A fitted model's guesses.

tetragonal CdP$_{2}$ [P4$_{3}$2$_{1}$2, No. 96], $\mathrm{C_{P}}$ by ML-r2SCAN with HSE06 band edges (remark: further charges may be stable) → (-/0) level relative to the valence band maximum 0.6 eV
Po7ZrO16 [P1] by ML-HSE06 → predicted VBM–CBM gap 3.6 eV
InP/MgSeTe (87.5% Te) interface, pseudomorphic on In$_{0.625}$Al$_{0.375}$As(001) by ML-HSE06+SOC (remark: this method failed a lab check) → valence-band edge of the first layer above that of the second layer 0.1 eV
glassy As$_{43}$Si$_{28}$Te$_{29}$ by ML-r2SCAN (remark: a learned potential made the glass) → low-frequency dielectric constant 14
YTaN2 [P63/mmc] by ML-r2SCAN, quasi-harmonic to first order → r²SCAN orientation-averaged coefficient of linear thermal expansion at 300 K 5 ppm/K
AgSnF6 [R-3], (10-14) surface, from the bulk band edges by ML-HSE06 → VBM depth below vacuum 10.3 eV
Si(100)–V$_{2}$C interface, with segregated Au by ML-r2SCAN → areal energy density of the interface 1.3 J/m²
glassy Al$_{0.51}$Si$_{0.4}$W$_{0.09}$O$_{x}$N$_{y}$ (N/(N+O) = 0.39) by ML-r2SCAN (remark: a learned potential made the glass) → low-frequency dielectric constant 9